Approximate values from a learned model for known or invented materials (not simulated directly)

compound, symmetry, system, functional, remark, transition level ε(0/1-) measured from the VBM [eV]
calcium nitride fluoride, Fd-3m, Ga(Ca), ML-r²SCAN with HSE06 band edges, further charges may be stable, 1.88
Na3PoF, Pm-3m, interstitial F, ML-HSE06 hybrid DFT, further charges may be stable, 0.54
Ca4Bi2O, I4/mmm, N(O), ML-r²SCAN+rVV10 with HSE06 band edges, further charges may be stable, 0.00
double perovskite Cs₂NaErCl₆, -, Ho-on-Na substitution, ML-r²SCAN+rVV10 with HSE06 band edges, further charges may be stable; 4f levels left out, 6.61
Na4EuGe2S6, C2, Ho on Na's site, ML-HSE06 hybrid DFT, further charges may be stable; 4f levels left out, 2.13
CaMgBeCdSe4, Cm, Se vacancy, ML-r²SCAN+rVV10 with HSE06 band edges, further charges may be stable, 2.81
Sr2GaSiP, P2_1/m, C(P), ML-r²SCAN+rVV10 with HSE06 band edges, further charges may be stable, 0.22
AlF3, Cmcm, Nb on F's site, ML-r²SCAN with HSE06 band edges, further charges may be stable, 7.60
La3AgSiSe7, P63, C on Se's site, ML-r²SCAN+rVV10 with HSE06 band edges, further charges may be stable, 0.80
KAc2AsTe2, P-3m1, N(Te), ML-r²SCAN with HSE06 band edges, further charges may be stable, 0.26
ordered ZnSe0.75S0.25, P-43m, N(S), ML-HSE06 hybrid DFT, further charges may be stable, 0.11
Bi5O7(AsO3), P2_1/c, V(Bi), ML-HSE06 hybrid DFT, further charges may be stable, 1.34
walstromite (BaCa2Si3O9), -, K(Ba), ML-r²SCAN with HSE06 band edges, further charges may be stable, 1.63
BaCa(CO3)2, P21/m, N on O's site, ML-HSE06 hybrid DFT, further charges may be stable, 2.65
AgAl5S8, P-4, V(Ag), ML-HSE06 hybrid DFT, further charges may be stable, 0.43
beta-tin tetraborate, -, Sb(Sn), ML-HSE06 hybrid DFT, further charges may be stable, 4.03
ordered Ga0.5Sc0.5N, Pmc2_1, N(Sc), ML-r²SCAN with HSE06 band edges, further charges may be stable, 2.29
silver tetrafluoroaurate, I4/mcm, S(F), ML-HSE06 hybrid DFT, further charges may be stable, 1.82
FeSi2, Cmce, B on Si's site, ML-r²SCAN with HSE06 band edges, further charges may be stable, 0.15
silver zinc tin sulfide, I-42m, Ga(Sn), ML-r²SCAN with HSE06 band edges, further charges may be stable, 0.10
LuOF, P4/nmm, O vacancy, ML-HSE06 hybrid DFT, further charges may be stable, 6.12
SeOCl4, I4, As(Se), ML-DD-RSH-CAM, further charges may be stable, 2.70
boron trioxide, Pbcn, Ti(B), ML-r²SCAN with HSE06 band edges, further charges may be stable, 6.64
Ag2GaInTe4, I-4, N on Te's site, ML-HSE06 hybrid DFT, further charges may be stable, 0.03
CaPbZrTiO6, P2_1, C(O), ML-HSE06 hybrid DFT, further charges may be stable, 1.88
Sc3InS6, R3, Cr(Sc), ML-r²SCAN with HSE06 band edges, further charges may be stable, 2.17
LaCd3As3, P6_3/mmc, Ag(Cd), ML-r²SCAN+rVV10 with HSE06 band edges, further charges may be stable, 0.00
Al4SeO7, Pmn21, As on Se's site, ML-HSE06 hybrid DFT, further charges may be stable, 2.62
ordered Cd0.5Zn0.5Te, I-42d, Te(Cd), ML-DD-RSH-CAM, further charges may be stable, 1.61
CsNa2CaSbAs, C2, interstitial As, ML-r²SCAN+rVV10 with HSE06 band edges, further charges may be stable, 0.65
ZnF2, P42/mnm, O on F's site, ML-HSE06 hybrid DFT, further charges may be stable, 3.22
zinc fluorosilicate, R-3, V(F), ML-HSE06 hybrid DFT, further charges may be stable, 6.63